## Ta₉O₂₅I [I4̄, tetragonal]
ML-HSE06 results
high-frequency dielectric constant: 4.61

## Gd₂Mg₂Si₆Pd₂O₁₅ [P1̄, triclinic]
ML-HSE06 results
high-frequency dielectric constant: 3.58

## ordered Mg₀.₈Hg₀.₂S [I4/m, tetragonal]
ML-r2SCAN and r2SCAN+rVV10 results
high-frequency dielectric constant: 6.23

## CaGe7N10 [Pc]
ML-PBEsol results
high-frequency dielectric constant: 5.05